Surrogate-model predictions

Compound & Functional & Remark & W$_{sep}$ [J/m^2] \\
\hline
YMg(100) [Pm-3m]/AgInSe$_2$(103) [I-42d] interface & ML-estimated r2SCAN+rVV10 & this method failed a lab check: work of separation & 2.99 \\